Predictions of a model fitted to DFT for known or invented materials (not first-principles results).

At the ML-r²SCAN level, Pd with Zn in solid solution (500 K) shows a grain boundary segregation free energy of -0.1 eV.